# Values estimated by a neural network for known or invented materials (not first-principles results)

ML-DFT (r2SCAN) predicts that the (011) surface of TlGaSi2O6 (P1) (from the bulk band edges) has an ionization energy of 7.42 eV. ML-hybrid DFT (HSE06) predicts that the (100) surface of Sc2Ga4O9 (P2) (from the bulk band edges) has an ionization energy of 7.73 eV. ML-hybrid DFT (HSE06) predicts that the (11-20) surface of Sn3N4 (P63/m) (from the bulk band edges) has an ionization energy of 6.32 eV. ML-hybrid DFT (HSE06) gives monoclinic Cs4FeRuO6(001) surface (#5) (from the bulk band edges) an ionization energy of 2.66 eV. ML-DFT (r2SCAN) predicts that monoclinic TbTiMn3O10(10-1) surface (#4) (from the bulk band edges) (remark: 4f levels left out) has an ionization energy of 6.97 eV. ML-hybrid DFT (HSE06) gives rhombohedral LiErS2(10-11) surface (#166) (from the bulk band edges) (remark: 4f levels left out) an ionization energy of 6.09 eV. ML-hybrid DFT (HSE06) gives the (103) surface of AlVSiO6 (I-42d) (from the bulk band edges) an ionization energy of 9.50 eV. ML-r2SCAN+U gives olivine-type NaLuSiO4(011) surface (from the bulk band edges) an ionization energy of 5.50 eV. ML-DFT (r2SCAN) predicts that rhombohedral PdGeF6(10-14) surface (#148) (from the bulk band edges) has an ionization energy of 9.09 eV. ML-hybrid DFT (HSE06) gives cubic Rb3CrF6(110) surface (#225) (from the bulk band edges) an ionization energy of 6.75 eV. ML-hybrid DFT (HSE06) gives orthorhombic VSb3S6(110) surface (#47) (from the bulk band edges) an ionization energy of 5.60 eV. ML-hybrid DFT (HSE06) gives the (101) surface of Zr3Au4Sn4 (I-42m) (from the bulk band edges) an ionization energy of 4.59 eV.